Surrogate-model predictions

ML-estimated r2SCAN+rVV10 predicts that hexagonal TaB2 (10-11) on top of tetragonal Ta2Si (211) has a work of separation of 3.86 J/m2. ML-estimated r2SCAN+rVV10 predicts that Mo-ended Mo2B (001) with a Zn (0001) overlayer (remark: this method has passed no lab check, and failed one on pairs that react) has a work of separation of 3.3 J/m2.